Estimated by a model fitted to DFT

4H-SiC [P63mc], Cl on C's site next to interstitial Na by ML-estimated hybrid DFT (HSE06) (remark: shallow levels aren't counted) -> transition level above valence band (0/-1) 3.13 eV